| compound | symmetry | method | result |
|---|---|---|---|
| AgBaKH₄ (11-23) | P3m1 | ML-RPBE | H adsorption energy (RPBE) 0.40 eV |
| SnNi₂Sb (10-10) | P-6m2 | ML-r2SCAN+rVV10 | surface energy γ 1.33 J m-2 |